At the ML-r²SCAN+rVV10 with HSE06 band edges level, C on Sb's site in Na2AuSb [Cmcm] (remark: further charges may be stable) shows an acceptor level (1−/0) above E_v of 0.46 eV.

According to ML-hybrid DFT (HSE06), the Cu interstitial in ScInSe2 [R3m] (remark: further charges may be stable) has an acceptor level (1−/0) above E_v of 0.46 eV.

According to ML-hybrid DFT (HSE06), Sb vacancy in CaSnSb2 [I-42d] (remark: further charges may be stable) has an acceptor level (1−/0) above E_v of 0.32 eV.

According to ML-r²SCAN with HSE06 band edges, Fe on the Ga site in AgGaO2 [R-3m] (remark: further charges may be stable) has an acceptor level (1−/0) above E_v of 2.34 eV.

At the ML-r²SCAN+rVV10 with HSE06 band edges level, Ge on the As site in AlAs7 [P2_13] (remark: further charges may be stable) shows an acceptor level (1−/0) above E_v of 0.24 eV.

At the ML-hybrid DFT (HSE06) level, Be on the Al site in GaAlAs2 [R3m] (remark: further charges may be stable) shows an acceptor level (1−/0) above E_v of 0.01 eV.

According to ML-r²SCAN+rVV10 with HSE06 band edges, S on Mo's site in WMoS4 [Cmm2] (remark: further charges may be stable) has an acceptor level (1−/0) above E_v of 0.73 eV.

At the ML-hybrid DFT (HSE06) level, a Cs vacancy in CsKPd [P4_2/mmc] (remark: further charges may be stable) shows an acceptor level (1−/0) above E_v of 0.45 eV.

According to ML-r²SCAN with HSE06 band edges, Pd on Fr's site in FrLiMgPo2 [I-4m2] (remark: further charges may be stable) has an acceptor level (1−/0) above E_v of 0.89 eV.

At the ML-hybrid DFT (HSE06) level, vanadium on the Ti site in CoTiNb2O8 [P2] (remark: further charges may be stable) shows an acceptor level (1−/0) above E_v of 2.23 eV.

According to ML-r²SCAN with HSE06 band edges, Sc vacancy in Ga2ScN3 [Imm2] (remark: further charges may be stable) has an acceptor level (1−/0) above E_v of 1.63 eV.

According to ML-r²SCAN with HSE06 band edges, Se on P's site in RbPF6 [R-3m] (remark: further charges may be stable) has an acceptor level (1−/0) above E_v of 5.44 eV.

At the ML-r²SCAN with HSE06 band edges level, F on O's site in KErO2 [R-3m] (remark: further charges may be stable; 4f levels left out) shows an acceptor level (1−/0) above E_v of 5.65 eV.

At the ML-r²SCAN with HSE06 band edges level, C on the P site in ZnSiAsP [Cc] (remark: further charges may be stable) shows an acceptor level (1−/0) above E_v of 0.02 eV.

At the ML-DD-RSH-CAM level, interstitial H in Lu2WO6 [P2/c] (remark: further charges may be stable) shows an acceptor level (1−/0) above E_v of 5.39 eV.

At the ML-r²SCAN+rVV10 with HSE06 band edges level, S on the Se site in Ba2P2Se6 [P2_1/c] (remark: further charges may be stable) shows an acceptor level (1−/0) above E_v of 2.84 eV.

According to ML-hybrid DFT (HSE06), K on Ba's site in BaPb2O4 [Fd-3m] (remark: further charges may be stable) has an acceptor level (1−/0) above E_v of 0.23 eV.

At the ML-r²SCAN+rVV10 with HSE06 band edges level, C on Sb's site in KSb [P21/c] (remark: further charges may be stable) shows an acceptor level (1−/0) above E_v of 1.00 eV.

According to ML-r²SCAN with HSE06 band edges, Si on V's site in ScVO4 [I41/a] (remark: further charges may be stable) has an acceptor level (1−/0) above E_v of 0.94 eV.

At the ML-hybrid DFT (HSE06) level, a Cu vacancy in Cu2Al2Te3Po [C2] (remark: further charges may be stable) shows an acceptor level (1−/0) above E_v of 0.04 eV.

According to ML-hybrid DFT (HSE06), a Ta vacancy in InTa3O9 [Pnma] (remark: further charges may be stable) has an acceptor level (1−/0) above E_v of 1.45 eV.

At the ML-r²SCAN+rVV10 with HSE06 band edges level, F on the S site in HfS2 [P6_3/mmc] (remark: further charges may be stable) shows an acceptor level (1−/0) above E_v of 2.04 eV.

At the ML-r²SCAN+rVV10 with HSE06 band edges level, Li on the Mg site in Bi2MgSe4 [R-3m] (remark: further charges may be stable) shows an acceptor level (1−/0) above E_v of 0.00 eV.

According to ML-r²SCAN with HSE06 band edges, Co on the Mg site in olivine-type Mg2GeSe4 (remark: further charges may be stable) has an acceptor level (1−/0) above E_v of 2.08 eV.